These calculated values have been blurred a little, so none is exact.

The short answer is that the approximate HSE06 solute energy within In₀.₅Ga₀.₅P referenced to that within GaAs for Ge_Ga or Ge_In at the In₀.₅Ga₀.₅P/GaAs(001) interface (1.56×10¹⁴ per cm²) is 0.0 eV.
With exchange and correlation described by approximate r²SCAN, the binding energy of the complex for (Sn_C-V_C) (q = 0) formed from Sn_C (q = 0) + V_C (q = 0) (> 0 is attractive) for a nearest-neighbor V_C–Sn_C pair in diamond (C) is about 9.66 eV.
For a system consisting of a nearest-neighbor Te_As–O_As pair in GaAs (remark: the host may rearrange around O_As–Te_As(0)), the approximate r²SCAN (2+/0) defect level above the top of the valence band is about -0.37 eV.
Density functional theory with approximate HSE06+SOC puts the ΦBn shift for P for Si in the film (site 23, with 7 Ti and 2 Si as neighbours) at a contact of amorphous Ti0.50Si0.50 on Si, wide sample 7 at -0.05 eV.
For trigonal MgCl₂(0001)/rhombohedral BaTiF₆(112̄0), approximate r2SCAN+rVV10 with HSE06 band edges gives the barrier height for holes going from MgCl₂ to BaTiF₆ as 1.15 eV.
Checked the approximate HSE06 ΔE_seg (Al₀.₂₅Ga₀.₇₅N bulk → interface) for Cl_i at the Al₀.₂₅Ga₀.₇₅N/GaN(0001) heterointerface (2.85×10¹⁴ per cm²) (remark: a nearly equal site gives another shift) and got about -0.09 eV.
The short answer is that the approximate HSE06 ΔE_seg (AlAs bulk → interface) for Ge in place of Al or Ga at the interface of AlAs on GaAs(001) (1.56×10¹⁴ per cm²) is 0.07 eV.
In this work, the three-dimensional diffusion barrier (upper limit) for W migration by the interstitial mechanism in Al2O3 (C2/m, θ-phase, charge +2, unpaired electrons: 2) at the approximate r²SCAN level is 1.38 eV.
For a nearest-neighbor N_O–La_Zr pair in monoclinic ZrO₂ (remark: the host may rearrange around La_Zr–N_O(+6); La_Zr–N_O(+6) may not be converged; the host may rearrange around La_Zr–N_O(+5); La_Zr–N_O(+5) may not be converged), the approximate HSE06 (6+/5+) defect level below the bottom of the conduction band is 5.15 eV.
Property: barrier height for holes going from TiNBr to BN; system: BN/TiNBr bilayer (remark: this method failed a lab check: barrier for holes); approximate r2SCAN+rVV10 with HSE06 band edges value: about -0.2 eV.
Note on Au in W at 450 K: segregation energy at the most favorable site with approximate r²SCAN is about -2.1 eV.
With the approximate r²SCAN functional, the (+/0) defect level above the top of the valence band for a nearest-neighbor Oᵢ–Se_Si pair in Si works out to about 0.41 eV.
We consider rhombohedral NaYS₂(0001)/monoclinic Ta₂O₅(110), for which the approximate r2SCAN+rVV10 with HSE06 band edges barrier height for electrons going from Ta₂O₅ to NaYS₂ is about -0.24 eV.
Approximate HSE06 (0/−) defect level below the bottom of the conduction band for a nearest-neighbor V_Hf–Zr_Hf pair in HfO₂ (Pca2₁) (remark: Zr_Hf–v_Hf(0) has rearranged away from the named sites; the host may rearrange around Zr_Hf–v_Hf(0); the host may rearrange around Zr_Hf–v_Hf(-1); Zr_Hf–v_Hf can rearrange into a lower defect): 5.0 eV.
Question: For Fm-3m Cs2GeF6(110) on Pm-3m CsAu(110), what is the barrier height for electrons going from CsAu to Cs₂GeF₆ in approximate r2SCAN+rVV10 with HSE06 band edges? Answer: 1.74 eV.
